# Values estimated by a neural network for known or invented materials (not simulated directly)

ML-r2SCAN run on MgRhF6 (P312) finished: pressure derivative of the band gap = -6 meV/GPa
ML-r2SCAN run on VRhZr (R3, #146) finished: max. plasma freq. = 2.6 eV